Surrogate-model predictions

According to surrogate HSE06, Fe on Ga's site next to interstitial K in beta-Ga2O3 (C2/m) has a binding energy, neutral complex from neutral partners of 1.09 eV. According to ML-predicted HSE06, substitutional Fe on the Si site in the first coordination shell of Ge occupying one Zr site in zircon-type ZrSiO4 has an energy gain upon Fe_Si(-1) + Ge_Zr(-1) → Fe_Si–Ge_Zr(-2) of 0.4 eV.